ML-r2SCAN+rVV10 with HSE06 band edges predicts that an orthorhombic Ag₃Sn(100) contact to orthorhombic LaYO₃(100), lattice match 2 (remark: this method failed a lab check) has a hole injection barrier of 3.25 eV.
ML-r2SCAN+rVV10 with HSE06 band edges predicts that Pnma PtSi(101) on I-42m Cu2WS4(001) (remark: this method failed a lab check) has a hole injection barrier of 1.60 eV.